Ag5MgSbO6 (space group P-31c) was studied in ML-r2SCAN meta-GGA (remark: without LO-TO splitting), where its highest phonon wavenumber at q = 0 (without LO–TO splitting) equals 646 cm-1.

Within ML-r2SCANh, CaMg3SnN4 (space group Cm) (remark: without LO-TO splitting) is found to have a highest phonon wavenumber at q = 0 (without LO–TO splitting) of 702 cm-1.

Within ML-r2SCAN meta-GGA, Zn11SnTe8SeS3 (space group P1) (remark: without LO-TO splitting) is found to have a highest phonon wavenumber at q = 0 (without LO–TO splitting) of 280 cm-1.

Cs14Cd2O9 (space group P-3) was studied in ML-r2SCAN meta-GGA (remark: without LO-TO splitting), where its highest phonon wavenumber at q = 0 (without LO–TO splitting) equals 436 cm-1.

InCoO3 (space group R-3) was studied in ML-r2SCAN meta-GGA (remark: without LO-TO splitting), where its highest phonon wavenumber at q = 0 (without LO–TO splitting) equals 658 cm-1.

Within ML-r2SCANh, Li2SnS3 (space group C2/c) (remark: without LO-TO splitting) is found to have a highest phonon wavenumber at q = 0 (without LO–TO splitting) of 367 cm-1.

Within ML-r2SCAN meta-GGA, CaDy2PtO6 (space group R3) (remark: without LO-TO splitting) is found to have a highest phonon wavenumber at q = 0 (without LO–TO splitting) of 636 cm-1.

FrSO2F (space group Pnma) was studied in ML-r2SCAN meta-GGA (remark: without LO-TO splitting), where its highest phonon wavenumber at q = 0 (without LO–TO splitting) equals 1209 cm-1.

Ba2Co(SeO3)3 (space group P-1) was studied in ML-r2SCAN+U (remark: without LO-TO splitting), where its highest phonon wavenumber at q = 0 (without LO–TO splitting) equals 834 cm-1.

Within ML-r2SCAN meta-GGA, SrSiN2 (space group I-42d) (remark: without LO-TO splitting) is found to have a highest phonon wavenumber at q = 0 (without LO–TO splitting) of 947 cm-1.

Nb2NiMo2N5 (space group C2/c) was studied in ML-r2SCAN meta-GGA (remark: without LO-TO splitting), where its highest phonon wavenumber at q = 0 (without LO–TO splitting) equals 663 cm-1.

Within ML-r2SCAN meta-GGA, NaCaPbGaS4 (space group Imma) (remark: without LO-TO splitting) is found to have a highest phonon wavenumber at q = 0 (without LO–TO splitting) of 331 cm-1.

Within ML-r2SCAN+U, Mg11Mn2O13 (space group Immm) (remark: without LO-TO splitting) is found to have a highest phonon wavenumber at q = 0 (without LO–TO splitting) of 618 cm-1.

Within ML-r2SCAN meta-GGA, Rb2UNb3O8 (space group Pmmn) (remark: without LO-TO splitting) is found to have a highest phonon wavenumber at q = 0 (without LO–TO splitting) of 723 cm-1.

Cd2MnO4 (space group Imma) was studied in ML-r2SCAN+U (remark: without LO-TO splitting), where its highest phonon wavenumber at q = 0 (without LO–TO splitting) equals 646 cm-1.

Within ML-r2SCAN meta-GGA, YAg(SO4)2 (space group R-3) (remark: without LO-TO splitting) is found to have a highest phonon wavenumber at q = 0 (without LO–TO splitting) of 1214 cm-1.